Values estimated by a neural network for real and hypothetical materials.

- CuPd(110) deposited on Al2SiO5(101): ML-r²SCAN+rVV10 with HSE06 band edges n-type SBH 3.2 eV
- tetragonal Mn6Be7In3Ag3SnTe20 [#121]: ML-r²SCAN and r²SCAN+rVV10 high-frequency dielectric constant 9
- monoclinic Al12Ga11Si2P23 [#6]: ML-DFT-r2SCAN shear modulus 52 GPa
- triclinic C15H8OCl4 [#1], at 300 K: ML-r²SCAN+rVV10 κ_lat without phonon-isotope scattering 1.4 W m⁻¹ K⁻¹
- tantalum(110) deposited on calcium tungstate (001): ML-r²SCAN+rVV10 with HSE06 band edges n-type SBH 1.2 eV
- hexagonal Sc3Mg3Ni2Al [#189]: ML-DFT-r2SCAN unscreened plasma frequency 3.7 eV
- orthorhombic SrGa2O4 [#62], (100) slab, from the bulk band edges: ML-DFT-HSE06 IP 5.2 eV
- Ga4Se74S22 glass: ML-r²SCAN+rVV10 (remark: a learned potential made the glass) modulus of elasticity 12 GPa
- Ca3SrSi8O8N8 [P1]: ML-DFT-HSE06 high-frequency dielectric constant 3.2
- tetragonal Zn2SiO4 [#122], aluminum at the zinc position: ML-r²SCAN with HSE06 band edges (remark: further charges may be stable) acceptor level (−1/0) above Ev 5.0 eV
- cubic LiZr3Ni2N [#227]: ML-DFT-r2SCAN shear modulus 76 GPa
- C14H16CdAs2O6 [P21/c]: ML-r²SCAN+rVV10 heat of formation -0.4 eV/atom
- tetragonal CuAlSnSe4 [#82], phosphorus at the tin position: ML-DFT-HSE06 (remark: further charges may be stable) donor level (0/+1) above Ev 1.1 eV
- lead titanate/K0.5Ag0.5Ta0.75Sb0.25O3 on LSAT(001): an ML model of a dielectric-dependent hybrid + spin-orbit coupling (remark: this method failed a lab check) conduction band discontinuity ΔEc (positive if higher in K0.5Ag0.5Ta0.75Sb0.25O3) 0.3 eV
- orthorhombic CdGeAsP [#24], aluminum at the germanium position: ML-r²SCAN with HSE06 band edges (remark: further charges may be stable) acceptor level (−1/0) above Ev 0.0 eV
- hexagonal CsTi2TaS6 [#188], (11-22) slab: ML-DFT-r2SCAN work function φ 4.2 eV